Machine-learning estimates, not calculations

We ran ML-predicted r2SCAN+rVV10 on a Ca(001) coating on α-cristobalite-type SiO2(111) (remark: this method failed a lab check: a work of adhesion's change between two substrates) and found that its work of separation is 1.46 J m-2.
We ran ML-predicted r2SCAN+rVV10 on a V3S(101) (I-42m)/Mo5Ge3(100) (I4/mcm) stack and found that its work of separation is 3.19 J m-2.
We ran ML-predicted r2SCAN+rVV10 on a Ni2In3(01-11) (P-3m1)/TiC(100) (Fm-3m) stack and found that its work of separation is 2.37 J m-2.
When an AlSb(110) (F-43m)/HfSe3(001) (P21/m) stack is calculated with ML-predicted r2SCAN+rVV10, the work of separation is 0.28 J m-2.
We ran ML-predicted r2SCAN+rVV10 on a Nb(110) (Im-3m)/TaN(100) (Fm-3m) stack and found that its work of separation is 3.28 J m-2.
When P-3m1 Ta2C(0001) on Cmcm BaPd(111) is calculated with ML-predicted r2SCAN+rVV10, the work of separation is 2.47 J m-2.
When a Cu6Sn5(100) (C2/c)/Ru(0001) (P63/mmc) stack is calculated with ML-predicted r2SCAN+rVV10, the work of separation is 3.14 J m-2.
We ran ML-predicted r2SCAN+rVV10 on a RuGa2(111) (Fddd)/YNiBi(110) (F-43m) stack and found that its work of separation is 1.89 J m-2.
We ran ML-predicted r2SCAN+rVV10 on Pm-3m Fe4N(111) on Fd-3m SrPd2(111) and found that its work of separation is 2.29 J m-2.
We ran ML-predicted r2SCAN+rVV10 on a BaO2(001) (I4/mmm)/CuGaSe2(110) (I-42d) stack and found that its work of separation is 0.51 J m-2.
When Pmmn TaNi3(010) on R-3m B6As(10-11) is calculated with ML-predicted r2SCAN+rVV10 (remark: this method failed a lab check: work of separation), the work of separation is 4.28 J m-2.
We ran ML-predicted r2SCAN+rVV10 on Pm-3m HfRu(111) on P-3m1 Ni2In3(01-11) and found that its work of separation is 3.51 J m-2.